All results below come from a machine-learned surrogate that estimates what the named method would give; none is a calculation or measurement. Some random noise has been added.

Entry for the Bi_C–S_i center in 4H-silicon carbide (P6_3mc): ML-estimated HSE binding energy Eb (neutral defects, positive means attraction) = 1.68 eV.
With exchange and correlation described by ML-estimated HSE, the Eb for neutral pair from neutral constituents (energy released on pairing) for the Au–Nb complex (Auᵢ–Nbᵢ) in Si₂N₂O (Cmc2₁) is 2.8 eV.
With the ML-estimated HSE functional, the E_bind for neutral pair from neutral constituents (positive if bound) for the Si-Ta pair (Si_{O}–Ta_{Ce}) in fluorite ceria works out to about 3.19 eV.
For a nearest-neighbor Tiᵢ–Wᵢ pair in C-type Sc₂O₃, we find the ML-estimated HSE binding energy E_b for neutral defects (positive means attraction) to be about 0.0 eV.
For In on B's site next to interstitial Ni in h-BN (P63/mmc), the ML-estimated HSE binding energy (neutral defects, positive if bound) is about 2.2 eV.
For a Na substitutional on Sn next to a Bi substitutional on O in α-SnO (No. 129), the ML-estimated HSE pairing energy (energy cost of separating the pair) for neutral pair from neutral constituents is 0.15 eV.
If you need the complex binding energy (isolated defects minus complex) for neutral pair from neutral constituents for the Ru–Al complex (Ru_i–Al_Cd) in cubic cadmium(II) telluride, ML-estimated HSE gives about 0.8 eV.
The ML-estimated HSE prediction for the binding energy (positive if they attract) (between neutral defects) of the Si-Ta pair (Si$_\text{O}$–Ta$_\text{i}$) in baddeleyite (zirconia) is about 2.9 eV.
The short answer is that the ML-estimated HSE pairing energy (positive means attraction) for neutral defects for a Se–Pd defect pair (Se_N–Pd_i) in β-Si3N4 is 0.50 eV.
